Estimates from a network trained on simulations.

Ba4CaTi2Po2O13 (P1); ML-r²SCAN; static permittivity 52.7
Rb2BeGeO4 (I-4); ML-r²SCAN; static permittivity 8.1
triclinic ordered Mg0.5Cd0.5Cr2S4 (No. 1); ML-r²SCAN and PBEsol+U; static permittivity 12.2
trigonal Sr3Se2S (No. 164); ML-r²SCAN and r²SCAN+rVV10; static permittivity 10.2
C7H6S5 (P-1); ML-r²SCAN; static permittivity 4.72
monoclinic Pb2HfO6 (No. 15); ML-r²SCAN; static permittivity 25.0
chromite (FeCr2O4); ML-r²SCAN+U and HSE06; static permittivity 10.8
orthorhombic Zn6SnPb2Se4O8 (No. 74); ML-r²SCAN; static permittivity 16.5
tetragonal SrLaScO4 (No. 107); ML-r²SCAN; static permittivity 35.9
rhombohedral Ca16U7Mn2Ni7O47 (No. 148); ML-r²SCAN+U and HSE06; static permittivity 16.1
trigonal Nb7RuPb8F56 (No. 157); ML-r²SCAN; static permittivity 14.5
monoclinic NaCrF4 (No. 14); ML-r²SCAN+U+rVV10 and HSE06; static permittivity 5.46
rhombohedral TbH2Cl (No. 166); ML-r²SCAN and r²SCAN+rVV10; static permittivity 10.4
orthorhombic iron(II) selenate (No. 63); ML-r²SCAN+U and HSE06; static permittivity 7.7
Sc2Al2InAg3O8 (P-6m2); ML-r²SCAN; static permittivity 12.9
orthorhombic BaLuCuSe3 (No. 62); ML-r²SCAN+rVV10; static permittivity 13.9